Surrogate-model predictions

ML-HSE06 gives substitutional Hf on the Ca site with the As-on-F substitution as its nearest neighbour in CaF2 [Fm-3m] (remark: shallow levels aren't counted) a transition level above valence band (+5/+4) of 2.01 eV.

ML-predicted HSE06 gives the Cu interstitial in the first coordination shell of S substituting for C in 3C-SiC [F-43m] (remark: shallow levels aren't counted) a CBM-referenced depth of ε(+3/+1) of 1.1 eV.

surrogate HSE06 gives substitutional Zn on the Ge site as a nearest neighbour of a single Si atom replacing Ge in germanium a binding energy at E_F = the conduction band's bottom of -0.05 eV.

surrogate HSE06 gives the nearest-neighbour pair of Ni at an interstitial site and B at a site normally held by Ga in wurtzite GaN [P63mc] (remark: shallow levels aren't counted) a location of ε(+2/+1) above the valence band edge of 1.06 eV.

estimated HSE06 gives Lu on the Ga sublattice immediately neighbouring a single Ge atom replacing Ga in zinc-blende GaSb a Fermi-level-dependent binding energy at mid-gap of 0.03 eV.

ML-HSE06 gives Si at an interstitial site and W substituting for Si on neighbouring sites in zircon-type ZrSiO4 a binding energy of the pair in charge state +4 of 0.38 eV.

surrogate r2SCAN predicts that La migration by the vacancy mechanism in Ni [Fm-3m] (fcc, on Ni's site, paired with a vacancy of Ni) has a hopping barrier for long-range diffusion of 1.74 eV.

surrogate HSE06 predicts that a complex of F at an O site and substitutional Te on the O sublattice in quartz-type GeO2 has a binding energy (attraction positive) for F_O(-1) + Te_O(0) → F_O–Te_O(-1) of 1.14 eV.

estimated r2SCAN gives the +1 state of interstitially diffusing Na in monoclinic ZrO2 a long-range migration barrier of 2.4 eV.

ML-estimated HSE06 gives In replacing a Zr atom next to a H_i interstitial in Hf0.5Zr0.5O2 in hafnia's polar orthorhombic form, with Hf and Zr in alternate (001) planes a binding energy (positive if they attract) (In_Zr(-1) + H_i(+1) → In_Zr–H_i(0)) of 0.37 eV.

ML-estimated r2SCAN gives S migration by the vacancy mechanism in YF3 [Pnma] (orthorhombic, on F's site, paired with a vacancy of F, charge -2) a migration energy of 2.13 eV.

ML-predicted r2SCAN predicts that Ge(Ta) diffusing via V(Ta) in TaC [Fm-3m] (rock-salt) has a rate-limiting migration barrier of 4.4 eV.

ML-predicted HSE06 gives the Sc_Hf-Ni_i complex in polar orthorhombic HfO2 [Pca21] (remark: shallow levels aren't counted) a ε(-1/-2) − E_V of 5.51 eV.

ML-predicted r2SCAN predicts that Mo(i)(+2) in InP [F-43m] (zinc-blende) has a hopping barrier for long-range diffusion of 1.19 eV.

ML-estimated HSE06 predicts that Cl on Si's site next to Pd on Si's site in silicon has a reaction energy gain for Cl_Si(0) + Pd_Si(-1) → Cl_Si–Pd_Si(-1) of 1.94 eV.

surrogate HSE06 gives the first-neighbour pair formed by interstitial Ge and the Fe_i defect in zinc-blende SiGe [F-43m] (an ordered alloy) a fixed-charge binding energy (q = +2) of 0.46 eV.

ML-predicted HSE06 predicts that Cu on Ga's site next to Y on Ga's site in beta-Ga2O3 [C2/m] (remark: shallow levels aren't counted) has a transition level above valence band (-1/-2) of 2.82 eV.

surrogate HSE06 predicts that substitutional Sc on the Y site as a nearest neighbour of the Sb-on-Y substitution in bixbyite Y2O3 has a binding energy (positive if they attract) (between neutral defects) of 0.18 eV.

ML-predicted HSE06 gives As at a site normally held by Sn adjacent to one Te atom in place of a host O atom in rutile SnO2 a complex binding energy with E_F at the valence band's top of -0.56 eV.

estimated HSE06 gives the Ca_Al-O_i pair in α-Al2O3 (remark: shallow levels aren't counted) a transition level below conduction band (+2/+1) of 7.75 eV.

ML-HSE06 predicts that beryllium in place of one carbon atom paired with a K_i interstitial in diamond has a binding energy (positive if they attract) (Be_C(-2) + K_i(+1) → Be_C–K_i(-1)) of 3.01 eV.

estimated HSE06 predicts that the 1NN complex of a vacant Si site with S on the O sublattice in Si2N2O [Cmc21] (remark: shallow levels aren't counted) has a location of ε(+2/0) above the valence band edge of 1.78 eV.

ML-predicted HSE06 predicts that the +2 state of Se atom at an interstitial site in AlN [P63mc] (wurtzite) has an energy barrier for diffusion (excluding formation) of 1.65 eV.

surrogate HSE06 predicts that B on Si's site next to Mg on Hf's site in HfSiO4 [I41/amd] has a pair binding energy at total charge -2 of 0.41 eV.

ML-predicted HSE06 predicts that the Cl_P-V_Ga complex in zinc-blende GaP [F-43m] has a binding energy (Fermi level at mid-gap) of 3.28 eV.

ML-estimated HSE06 gives Se on the O sublattice immediately neighbouring substitutional C on the Si site in α-quartz SiO2 a binding energy of the complex formed via C_Si(+1) + Se_O(+1) → C_Si–Se_O(+2) of 2.02 eV.

ML-predicted HSE06 predicts that Be on Ga's site next to Nb on Ga's site in zinc-blende GaAs [F-43m] has a binding energy with the Fermi level at the valence band's top of 0.51 eV.

estimated HSE06 predicts that Cl on the Se sublattice adjacent to the Ba_W substitutional defect in 2H-WSe2 (remark: shallow levels aren't counted) has an energy of the +1/0 transition above the valence band top of 0.24 eV.

ML-estimated HSE06 predicts that Ni_i in charge state +4 in bixbyite In2O3 has a rate-limiting migration barrier of 1.66 eV.

ML-predicted HSE06 gives the first-neighbour pair formed by Mg on the Mo sublattice and Si on the S sublattice in 2H-MoS2 [P63/mmc] a binding energy (positive if they attract) (between neutral defects) of 1.77 eV.

surrogate r2SCAN gives interstitial P carrying total charge +3 in zinc-blende ZnSe a migration barrier of 1.47 eV.

ML-HSE06 predicts that the Sn_Cd-Zn_Cd pair in zinc-blende CdTe (remark: shallow levels aren't counted) has a +2/0 ionization level above the VBM of 0.91 eV.